Properties predicted by machine learning for real and hypothetical materials

With ML-r2SCAN meta-GGA, we obtain for Ir3Co3Nb2 (space group Pm) a formation energy per atom of -0.37 eV per atom.
Calculations on amorphous Zr0.44Ta0.39Al0.17O2.11 with ML-r2SCAN+rVV10 (remark: a learned potential made the glass) yield a ρ of 6.28 g/cc.